However they are worded, all statements below give machine-learned estimates of the named method's results, not calculations or measurements. Some random noise has been added.

Next is the interface between CoAl(110) and V-terminated aluminium diboride-type VB₂(0001) containing 7.1e14 manganese atoms per square centimetre (remark: this method has passed no lab check, and failed one on pairs that react), where ML-estimated r²SCAN+rVV10 puts the work of separation (relaxed separated slabs minus the joined interface, per unit area, with the impurity on its preferred side) at 3.6 J/m².
For an interface holding 13.1 atoms of chlorine per square nanometre between W(110) and B-terminated CuAl2-type Mo₂B(001) (remark: not checked against measurements), ML-estimated DFT (r2SCAN) gives the interfacial work of separation as about 1.2 J/m².
What does ML-estimated r²SCAN+rVV10 give for the work of separation (relaxed separated slabs minus the joined interface, per unit area, with the impurity on its preferred side) of a film of Al(111) on HfO₂(101) (tetragonal zirconia type) with a sheet density of 8.9e14 hydrogen atoms per cm² at the interface (remark: this method failed a lab check: a work of adhesion's change between two substrates)? about 1.0 J/m².
Estimated relaxed film-substrate work of separation for FeSi-type CoSi(001) coated with Ga(010), with 5.2e14 atoms/cm² of carbon at the boundary (remark: this method has passed no lab check, and failed one on pairs that react) (ML-estimated r²SCAN+rVV10): 1.9 J/m².
For the film-substrate work of separation (including relaxation, with the impurity remaining on the surface where it is more stable) for AgMg(110) on rutile-type IrO₂(100) with titanium at an areal density of 13.0 nm^-2 trapped beneath the film (remark: this method has passed no lab check, and failed one on pairs that react), the ML-estimated r²SCAN+rVV10 value is 0.4 J/m².
The predicted relaxed work of separation (cost per unit area of detaching the film, with the impurity on the more favourable face) for the Pt(001)-on-HfO₂(-111) (baddeleyite type) interface carrying 3.1 atoms/nm² of fluorine (remark: not checked against measurements), using ML-estimated DFT (r2SCAN), is about 0.8 J/m².
The ML-estimated r²SCAN+rVV10 number for the relaxed work of separation of the Ag(001)/ZrO₂(001) (tetragonal zirconia type) interface with an amount of oxygen equivalent to 1/4 ML (remark: this method failed a lab check: a work of adhesion's change between two substrates) is 1.4 J/m².
We report the ML-estimated r²SCAN+rVV10 relaxed separation energy per unit area for an interface holding 14.3 atoms/nm² of fluorine between Au(111) and pseudobrookite-type Ta₃N₅(011) (remark: this method failed its lab check) as 1.65 J/m².
With ML-estimated DFT (r2SCAN), the relaxed work of separation (cost per unit area of detaching the film, with the impurity on the more favourable face) for an overlayer of Ni(111) on Hf-terminated orthorhombic perovskite-type SrHfO₃(010) with silicon at a coverage of 1/3 ML at the buried interface (remark: not checked against measurements) is about 0.9 J/m².
If ML-estimated DFT (r2SCAN) is used for W(110) in contact with Si-terminated FeSi-type CoSi(111) across an interface containing boron at a dose of 8.0e14 cm^-2 (remark: not checked against measurements), the resulting work of separation is 4.12 J/m².
System: the In(101)/Co2Si-type Ni₂Si(210) interface with hydrogen at 2.4 atoms per nm² (remark: not checked against measurements); functional: ML-estimated DFT (r2SCAN); relaxed work of separation (impurity left on the energetically preferred surface): 1.3 J/m².
In ML-estimated r²SCAN+rVV10, the relaxed work of separation (cost per unit area of detaching the film, with the impurity on the more favourable face) associated with Pd(001) on HfO₂(210) (polar orthorhombic hafnia type) with boron impurities at 7.9e14 cm⁻² trapped beneath the film (remark: this method failed a lab check: a work of adhesion's change between two substrates) is about 1.2 J/m².
The entry for the CoAl(110)/rhombohedral MoB2-type MoB₂(01-12) junction incorporating 12.4 hydrogen atoms per square nanometre (remark: not checked against measurements) records the ML-estimated DFT (r2SCAN) interfacial work of separation as about 1.8 J/m².
Method: ML-estimated DFT (r2SCAN); property: relaxed separation work; structure: NiAl(110) deposited over a sheet density of 1.1e15 chlorine atoms per cm² on α-MoB-type WB(112) (remark: not checked against measurements); value: 0.7 J/m².
Using ML-estimated r²SCAN+rVV10, we find that the relaxed separation work (lower of the values for leaving the impurity on the film or on the substrate) for V(110) on rhombohedral oxyfluoride-type YOF(0001) with 10.1 atoms of hydrogen per square nanometre trapped beneath the film (remark: this method failed a lab check: a work of adhesion's change between two substrates) is about 0.51 J/m².
For the work of separation after relaxation for Al(111) on antifluorite-type Li₂O(111) with 6.3e14 atoms/cm² of chlorine trapped beneath the film (remark: not checked against measurements), the ML-estimated DFT (r2SCAN) value is 0.4 J/m².
The predicted work of separation (relaxed separated slabs minus the joined interface, per unit area, with the impurity on its preferred side) for Ag(111) deposited over 2.9 zirconium atoms per square nanometre on TaN-terminated ε-Fe2N-type Ta₂N(-12-11) (remark: not checked against measurements), using ML-estimated DFT (r2SCAN), is 2.5 J/m².
When a layer of Ag(111) on a substrate of N-terminated ε-Fe2N-type Ta₂N(11-21) with hydrogen at a coverage of 0.80 ML sandwiched between them (remark: not checked against measurements) is treated with ML-estimated DFT (r2SCAN), the work of separation (relaxed, with the impurity staying on whichever surface gives the lower energy) is 0.66 J/m².
